Within ML-r2SCAN meta-GGA, melt-quenched amorphous Fe₆₁Co₂₃Hf₁₆ (remark: a learned potential made the glass; the modulus is about 15% above a fully relaxed glass's) is found to have a Young's modulus of 141 GPa.
Within ML-r²SCAN+rVV10, glassy Co₈₇N₁₃ (density 2.229 g/cm³) (remark: a learned potential made the glass) is found to have a Young's modulus of 174 GPa.
Within ML-r²SCAN+rVV10, glassy Zr₁₄Se₄₃Te₄₃ (remark: a learned potential made the glass) is found to have a Young's modulus of 21 GPa.
Within ML-r²SCAN+rVV10, glassy 75ZrO₂–25BaO (mol%) (remark: a learned potential made the glass) is found to have a Young's modulus of 96 GPa.
glassy Sb₄₄In₂₉Se₂₇ was studied in ML-r²SCAN+rVV10 (remark: a learned potential made the glass), where its Young's modulus equals 35 GPa.
glassy 79In₂O₃–16La₂O₃–5P₂O₅ (mol%) was studied in ML-r²SCAN+rVV10 (remark: a learned potential made the glass), where its Young's modulus equals 95 GPa.
melt-quenched amorphous Co₄₅Fe₃₂B₁₄Si₉ was studied in ML-r2SCAN meta-GGA (remark: a learned potential made the glass; the modulus is about 15% above a fully relaxed glass's), where its Young's modulus equals 173 GPa.
glassy 59.7Bi₂O₃–31.9ZrO₂–8.4Ta₂O₅ (mol%) was studied in ML-r²SCAN+rVV10 (remark: a learned potential made the glass), where its Young's modulus equals 58 GPa.
glassy 54.7HfO₂–29.5BaO–5.3Al₂O₃–10.5GeO₂ (mol%) was studied in ML-r²SCAN+rVV10 (remark: a learned potential made the glass), where its Young's modulus equals 85 GPa.
amorphous Si74Ge26 oxide was studied in ML-r²SCAN+rVV10 (remark: a learned potential made the glass), where its Young's modulus equals 61 GPa.
glassy 41ZrO₂–38TiO₂–21SnO₂ (mol%) was studied in ML-r²SCAN+rVV10 (remark: a learned potential made the glass), where its Young's modulus equals 129 GPa.
Within ML-r2SCAN meta-GGA, melt-quenched amorphous Fe₅₅Nb₁₅Si₁₄P₁₆ (remark: a learned potential made the glass; the modulus is about 15% above a fully relaxed glass's) is found to have a Young's modulus of 159 GPa.
melt-quenched amorphous Fe₅₃B₄₀Sr₇ was studied in ML-r2SCAN meta-GGA (remark: a learned potential made the glass; the modulus is about 15% above a fully relaxed glass's), where its Young's modulus equals 157 GPa.
amorphous Ta55Co29Al16 oxide was studied in ML-r²SCAN+rVV10 (remark: a learned potential made the glass), where its Young's modulus equals 98 GPa.
glassy 47.6SiO₂–22Al₂O₃–30.5SrO (mol%) was studied in ML-r²SCAN+rVV10 (remark: a learned potential made the glass), where its Young's modulus equals 75 GPa.
amorphous W59Cu26Hf15 was studied in ML-r2SCAN meta-GGA (remark: a learned potential made the glass; the modulus is about 15% above a fully relaxed glass's), where its Young's modulus equals 160 GPa.
Within ML-r2SCAN meta-GGA, melt-quenched amorphous Sr₇₇Si₂₃ (remark: a learned potential made the glass; the modulus is about 15% above a fully relaxed glass's) is found to have a Young's modulus of 21 GPa.
melt-quenched amorphous Ni₈₀W₁₄Mg₆ was studied in ML-r2SCAN meta-GGA (remark: a learned potential made the glass; the modulus is about 15% above a fully relaxed glass's), where its Young's modulus equals 136 GPa.
Within ML-r²SCAN+rVV10, glassy 36.1P₂O₅–38.1MgO–25.9SiO₂ (mol%) (remark: a learned potential made the glass) is found to have a Young's modulus of 60 GPa.
Within ML-r2SCAN meta-GGA, melt-quenched amorphous Ni₇₄La₂₁Ti₅ (remark: a learned potential made the glass; the modulus is about 15% above a fully relaxed glass's) is found to have a Young's modulus of 71 GPa.
Within ML-r²SCAN+rVV10, amorphous Sr33Al44H23 at 2.081 g/cm³ (remark: a learned potential made the glass) is found to have a Young's modulus of 46 GPa.
Within ML-r²SCAN+rVV10, amorphous Al51Y19Si15Hf15 oxynitride with 50% N (remark: a learned potential made the glass) is found to have a Young's modulus of 158 GPa.
Within ML-r²SCAN+rVV10, amorphous Zr72Hf22Cu6 oxynitride with 50% N (remark: a learned potential made the glass) is found to have a Young's modulus of 150 GPa.
Within ML-r2SCAN meta-GGA, melt-quenched amorphous Fe₈₃P₁₂Mg₅ (remark: a learned potential made the glass; the modulus is about 15% above a fully relaxed glass's) is found to have a Young's modulus of 136 GPa.
glassy 92.5SiO₂–5.4B₂O₃–2.2Al₂O₃ (mol%) was studied in ML-r²SCAN+rVV10 (remark: a learned potential made the glass), where its Young's modulus equals 62 GPa.
Within ML-r²SCAN+rVV10, amorphous Sb24Si10Se38Te28 (remark: a learned potential made the glass) is found to have a Young's modulus of 17 GPa.
Within ML-r2SCAN meta-GGA, glassy N₇₁Al₂₃C₆ (remark: a learned potential made the glass; the modulus is about 15% above a fully relaxed glass's) is found to have a Young's modulus of 121 GPa.
glassy Si₀.₆Nb₀.₃Al₀.₁O₁.₂₅₅N₀.₅₆₄ was studied in ML-r²SCAN+rVV10 (remark: a learned potential made the glass), where its Young's modulus equals 113 GPa.
glassy 50.9ZnO–24.2Ga₂O₃–24.8WO₃ (mol%) was studied in ML-r²SCAN+rVV10 (remark: a learned potential made the glass), where its Young's modulus equals 70 GPa.
Within ML-r²SCAN+rVV10, amorphous Cr93Te7 oxide (remark: a learned potential made the glass) is found to have a Young's modulus of 43 GPa.
amorphous As10Nb14Te50Se26 was studied in ML-r²SCAN+rVV10 (remark: a learned potential made the glass), where its Young's modulus equals 21 GPa.
glassy 59.9HfO₂–19.8Al₂O₃–20.4SiO₂ (mol%) was studied in ML-r²SCAN+rVV10 (remark: a learned potential made the glass), where its Young's modulus equals 134 GPa.